Estimates, from a fitted model

For each compound: ML-estimated elastic constant C12 [GPa]; ML-estimated Debye θ [K]
Fe$_{0.9}$Zr$_{0.1}$: 83 420
OY$_{5}$Zr$_{3}$ (space group #193): 48.1 250
Fe$_{2.925}$Ca$_{0.0405}$Sr$_{0.0405}$Mg$_{0.069}$Al$_{1.9}$Si$_{3}$O$_{12}$: 111 710
Nb$_{0.33}$Mo$_{0.67}$: 176 370
SrH2O2 (space group P-3m1): 29.0 340
B2CNi2Sm: 144 460
Na$_{6}$Sc$_{2}$Cd$_{3}$F$_{18}$: 36.8 350
Ga$_{3}$Sb$_{7}$: 24.5 230